These calculated values have been blurred a little, so none is exact

approximate hybrid DFT (HSE06) run on monoclinic gallium oxide, complex formed by a Fe-on-Ga substitution and a Li-on-Ga substitution finished: binding energy E_b for Fe_Ga (q = 0) + Li_Ga (q = -1) -> (Fe_Ga–Li_Ga) (q = -1) (energy cost of separating the pair) = 0.57 eV
approximate hybrid DFT (HSE06) run on gallium nitride (GaN), complex formed by a B-on-Ga substitution and a Ga-site vacancy (remark: B_Ga–v_Ga can rearrange into a lower defect) finished: binding energy E_b for B_Ga (q = 0) + V_Ga (q = -2) -> (B_Ga–V_Ga) (q = -2) (energy cost of separating the pair) = 0.61 eV
approximate hybrid DFT (HSE06) run on monoclinic hafnium oxide in P21/c, complex formed by a C-on-O substitution and a Nb-on-Hf substitution (remark: C_O–Nb_Hf(+7) may not be converged; the host may rearrange around C_O(+6); C_O(+6) may not be converged) finished: binding energy E_b for C_O (q = +6) + Nb_Hf (q = +1) -> (C_O–Nb_Hf) (q = +7) (energy cost of separating the pair) = -0.81 eV
approximate hybrid DFT (HSE06) run on magnesium oxide (MgO), complex formed by a Sc-on-Mg substitution and a Ti-on-Mg substitution finished: binding energy E_b for Sc_Mg (q = +1) + Ti_Mg (q = +1) -> (Sc_Mg–Ti_Mg) (q = +2) (energy cost of separating the pair) = -0.03 eV
approximate hybrid DFT (HSE06) run on bixbyite indium oxide, complex formed by a Mo-on-In substitution and a Si-on-In substitution finished: binding energy E_b for Mo_In (q = +1) + Si_In (q = +1) -> (Mo_In–Si_In) (q = +2) (energy cost of separating the pair) = 0.28 eV
approximate hybrid DFT (HSE06) run on α-tin monoxide in P4/nmm, complex formed by a N-on-O substitution and a Sn-site vacancy finished: binding energy E_b for neutral defects (energy cost of separating the pair) = -0.98 eV
approximate hybrid DFT (HSE06) run on silicon (Si), complex formed by a substitutional Zn atom and an interstitial C atom (remark: Zn_Si–C_i(0) can rearrange into a lower defect; Zn_Si–C_i(0) has rearranged away from the named sites; the host may rearrange around Zn_Si–C_i(0); Zn_Si–C_i can rearrange into a lower defect) finished: binding energy E_b for neutral defects (energy cost of separating the pair) = 1.95 eV
approximate hybrid DFT (HSE06) run on A-type lanthanum oxide, complex formed by an Al-on-La substitution and an O interstitial finished: binding energy E_b for Al_La (q = +1) + O_i (q = 0) -> (Al_La–O_i) (q = +1) (energy cost of separating the pair) = -0.14 eV
approximate hybrid DFT (HSE06) run on 2H-WS2 in P63/mmc, N on S's site next to interstitial H finished: binding energy E_b for N_S (q = -1) + H_i (q = +1) -> (N_S–H_i) (q = 0) (energy cost of separating the pair) = 2.86 eV
approximate hybrid DFT (HSE06) run on quartz (silica) in P3221, complex formed by a Hf-on-Si substitution and an interstitial Cu atom finished: binding energy E_b for neutral defects (energy cost of separating the pair) = 0.33 eV
approximate hybrid DFT (HSE06) run on β-silicon nitride, complex formed by a C-on-N substitution and a Si-on-N antisite defect (remark: the host may rearrange around C_N–Si_N(+2)) finished: binding energy E_b for C_N (q = +1) + Si_N (q = +1) -> (C_N–Si_N) (q = +2) (energy cost of separating the pair) = 1.78 eV
approximate hybrid DFT (HSE06) run on zinc-blende SiGe in F-43m, complex formed by a Sb-on-Si substitution and a Si-site vacancy, compositionally ordered alloy (remark: Sb_Si–v_Si(-1) can rearrange into a lower defect; Sb_Si–v_Si can rearrange into a lower defect) finished: binding energy E_b for Sb_Si (q = +1) + V_Si (q = -2) -> (Sb_Si–V_Si) (q = -1) (energy cost of separating the pair) = 1.04 eV
approximate hybrid DFT (HSE06) run on 4H-silicon carbide, complex formed by a Mg-on-Si substitution and a N-on-C substitution finished: binding energy E_b for Mg_Si (q = -1) + N_C (q = +1) -> (Mg_Si–N_C) (q = 0) (energy cost of separating the pair) = 1.9 eV
approximate hybrid DFT (HSE06) run on hafnon (hafnium silicate), complex formed by an Y-on-Hf substitution and an interstitial H atom finished: binding energy E_b for neutral defects (energy cost of separating the pair) = 6.5 eV
approximate hybrid DFT (HSE06) run on C in Fd-3m, B on C's site next to B on C's site finished: binding energy E_b for neutral defects (energy cost of separating the pair) = 1.63 eV
approximate hybrid DFT (HSE06) run on wurtzite AlN in P63mc, B on Al's site next to interstitial N finished: binding energy E_b for B_Al (q = +1) + N_i (q = +1) -> (B_Al–N_i) (q = +2) (energy cost of separating the pair) = 1.46 eV